Estimates from a network trained on simulations (not calculations)

With ML-r2SCAN, we obtain for hexagonal Zr₃Sn₄Si₂ (space group No. 189) an imaginary part of the interband dielectric function at 5 eV of 11. With ML-r2SCAN, we obtain for orthorhombic Nb₅MoIr₆ (space group No. 71) an imaginary part of the interband dielectric function at 5 eV of 15. Calculations on hexagonal Pd₃PtGa₂Al₃ (space group No. 189) with ML-r2SCAN yield an imaginary part of the interband dielectric function at 5 eV of 7.5. Calculations on tetragonal ZrNbTcAs (space group No. 99) with ML-r2SCAN yield an imaginary part of the interband dielectric function at 5 eV of 13. With ML-r2SCAN, we obtain for orthorhombic Ba₃Ge₃Pd₄ (space group No. 38) an imaginary part of the interband dielectric function at 5 eV of 5.8. With ML-r2SCAN, we obtain for tetragonal Ti₃MnAl₂ (space group No. 99) an imaginary part of the interband dielectric function at 5 eV of 8.2. Calculations on orthorhombic TaNb₁₂Ag₃ (space group No. 47) with ML-r2SCAN yield an imaginary part of the interband dielectric function at 5 eV of 10. Calculations on Hf6PtAs2 (space group P-62m) with ML-r2SCAN yield an imaginary part of the interband dielectric function at 5 eV of 11. Calculations on Mn2Pd5Al (space group P4/mmm) with ML-r2SCAN yield an imaginary part of the interband dielectric function at 5 eV of 5.8. With ML-r2SCAN, we obtain for Ba4Au3Sn (space group Pmm2) an imaginary part of the interband dielectric function at 5 eV of 5.4. With ML-r2SCAN, we obtain for Y5Rh6In (space group Immm) an imaginary part of the interband dielectric function at 5 eV of 11. With ML-r2SCAN, we obtain for tetragonal VFe₃Sb₂ (space group No. 123) an imaginary part of the interband dielectric function at 5 eV of 9.